70.9Ta₂O₅–15.4TiO₂–13.7PbO glass (mol%) / ML-r²SCAN+rVV10 (remark: a learned potential made the glass) / formation energy: -2.97 eV atom⁻¹
orthorhombic SmNaGeSe₄ (P2₁2₁2₁, no. 19) / ML-r²SCAN+rVV10 / effective mass of a hole (m*h): 0.92 mₑ
monoclinic NbMnLaSrO₆ (Pc, no. 7), calculated at 300 K / ML-r2SCAN / κL (isotopically pure): 2.78 W/m·K
amorphous Hf57Ta19La24 / ML-r2SCAN (remark: a learned potential made the glass) / formation energy: 0.22 eV atom⁻¹